Ag₅La₃ in Fmm2, orthorhombic was studied in ML-r2SCAN, where its imaginary part of the interband dielectric function at 0.75 eV equals 59.